Calculated results with some random noise added

| Crystal | Case | Theory | Result |
|---|---|---|---|
| polar orthorhombic HfO2 | La_Hf substitutional defect immediately neighbouring the O vacancy | approximate HSE06 | binding energy (positive if they attract) (La_Hf(-1) + v_O(+2) → La_Hf–v_O(+1)) 1.5 eV |
| diamond | Al_C-Si_C pair | approximate HSE06 | ε(+1/0) − E_V 2.49 eV |